compound	space group	theory	electrical resistivity at 300 K [μΩ cm]
TaV2Ag9	Pm-3m	ML-PBEsol with spin–orbit coupling	41.9
LuAlCu6SiGe2	R-3m	ML-r²SCAN	17.1